KSr$_{2}$O$_{2}$ (No. 15)
functional: ML-r2SCAN+rVV10
predicted band gap E$_{g}$: 0.00 eV

La (No. 225), dilute-limit Mn incorporation
functional: ML-r2SCAN
enthalpy of solution from the pure element: 0.64 eV

MoSeS (No. 164), niobium atom occupying a molybdenum lattice site, at the chemical potential limit most favorable to the defect
functional: ML-r2SCAN+rVV10 with HSE06 band edges
remark: further charges may be stable
formation energy for E$_{F}$ in the middle of the band gap: -0.33 eV

Ba2Zn2Pa2O (P63/mmc), neutral Pa vacancy, Pa-rich
functional: ML-r2SCAN+rVV10
E$_{f}$: 1.87 eV

Na$_{2}$Ni$_{3}$Cl$_{8}$ (No. 174)
functional: ML-r2SCAN+U
predicted band gap E$_{g}$: 3.10 eV

Cs$_{3}$Na$_{2}$Co$_{2}$MoF$_{15}$ (No. 2)
functional: ML-r2SCAN+U, with HSE06's ε∞
ε$_{s}$: 6.6

NaBr (100)/hexagonal La (0001)
functional: ML-r2SCAN+rVV10
remark: this method failed a lab check
work of separation per unit area: 0.54 J m-2

Al26BP27 (F-43m), (111) surface
functional: an ML model of the study of adsorption in HSE06+D4 (starting from r2SCAN's structures)
E$_{ads}$(S) from HSE06+D4: -1.10 eV

melt-quenched amorphous lanthanum boron oxide (La$_{0.5}$B$_{0.5}$O$_{1.5}$)
functional: ML-r2SCAN+rVV10
remark: a learned potential made the glass
energy of formation from the elements: -3.29 eV per atom

SrTe (100)/ZnTe (110)
functional: ML-r2SCAN+rVV10
remark: this method failed a lab check
work of separation per unit area: 0.27 J m-2

LaCePr4GaCo2 (Pm, monoclinic)
functional: ML-r2SCAN
remark: 4f levels left out
predicted band gap E$_{g}$: 0.00 eV

Ba2Au3AgSb4 (P-4m2)
functional: ML-r2SCAN
shear elastic modulus: 20.2 GPa

Zn$_{6}$As$_{2}$Se$_{3}$ (No. 119)
functional: ML-r2SCAN
electronic contribution to the dielectric constant from r2SCAN: 8.9

Sr$_{10}$(AsO$_{4}$)$_{6}$S (No. 147)
functional: ML-r2SCAN
effective mass of a hole (m*$_{h}$): 25.9 m_e

Ca$_{3}$Rh$_{4}$Si$_{4}$ (No. 217)
functional: ML-r2SCAN
plasma energy ħω_p: 2.40 eV

amorphous Si98Y2 oxide
functional: ML-r2SCAN
remark: a learned potential made the glass
predicted E$_{gap}$ (incl. tail states): 5.28 eV

Mg4Si3As6Te (R3)
functional: ML-r2SCANh
predicted band gap E$_{g}$: 2.40 eV

IrO$_{2}$ (110)/1L MoSi$_{2}$N$_{4}$
functional: ML-r2SCAN+rVV10 with HSE06 band edges
remark: this method failed a lab check
n-type Schottky barrier height: 1.63 eV

melt-quenched amorphous aluminum zinc indium gallium oxide (Zn/(Al+Zn+In+Ga) = 0.35, In/(Al+Zn+In+Ga) = 0.16, Ga/(Al+Zn+In+Ga) = 0.13)
functional: ML-r2SCAN
remark: a learned potential made the glass
static dielectric constant: 11.2

BaHfN$_{2}$ (001)/GaP (100) junction
functional: ML-r2SCAN+rVV10 with HSE06 band edges
band offset VBM(BaHfN$_{2}$) − VBM(GaP): -0.36 eV

melt-quenched amorphous AlGaSiON (29.7 at.% Al, 12 at.% Ga, 2.7 at.% Si, 31.2 at.% O and 24.5 at.% N)
functional: ML-r2SCAN
remark: a learned potential made the glass
static dielectric constant: 10.1

Mg$_{2}$Ga$_{4}$Sn (No. 139), (102) slab
functional: ML-RPBE
E$_{ad}$ of O using RPBE: -0.78 eV

Ba$_{2}$YIn$_{4}$Sn$_{3}$ (No. 65)
functional: ML-r2SCAN
enthalpy of formation: -0.55 eV per atom

IrF4 (P1)
functional: ML-r2SCAN+U+rVV10
remark: without LO-TO splitting
highest Γ-point phonon frequency: 682 cm^-1